Approximate values: calculated results with some random noise added.

Approximate HSE06 hybrid DFT | F in an interfacial interstitial site of the GaP/Si(001) heterostructure (1.69·10¹⁴ at./cm²) | energy difference, interstitial in the Si interior minus principal interface site | about 0.34 eV
Approximate r²SCAN (VASP, unrelaxed) predicts the segregation energy with respect to a bulk site for the Ga-on-Si defect in atomic layer 2 (site 1, next to 4 Si atoms) of the Si/amorphous Ti0.33Si0.67 junction, sample 2 to be about -0.24 eV.
We consider Se incorporated on Ge or Si sites at the boundary between the Si0.75Ge0.25 layer and the underlying Si(110) (1.19·10¹⁴ at./cm²) (remark: the alloy is an ordered stand-in), for which the approximate HSE06 hybrid DFT E_seg (from bulk Si) is 0.00 eV.
Here the W_sep for a film of α-Th(100) on tetragonal praseodymium oxybromide (001) (remark: this method failed a lab check: work of separation) is given by approximate r²SCAN+rVV10 as 0.17 J/m2.
